Estimates, from a fitted model

ML-estimated Debye temperature [kelvin]
LaCaO3: 404
Y3Sn13Ru4: 263
Dy6V2Ni4P21: 429
Gd0.093Ir0.837Se2: 251
LiSiB11Br12: 186
TaAu: 259
SrCu2Sb0.29As1.71: 229
Sr3Ge4O11: 473
SnPbP: 170
Na0.92Li0.08: 167
Li0.03Ag0.97Cl: 155
LaTaGe: 230
CuRh2S0.7Se3.3: 205
LaSr0.56Ba0.44NiO4: 372
TbMg2Sn: 303
OSi2: 527